{"formula": "orthorhombic Sr₆Br₅Cl₅F₂", "sg": "No. 65", "xc": "ML-r2SCAN+rVV10", "estimated minimum direct band gap [eV]": 5.44}
{"formula": "Sr4CaMg", "sg": "P4/mmm", "xc": "ML-r2SCAN meta-GGA", "R at the reflectance dip [%]": 42.5}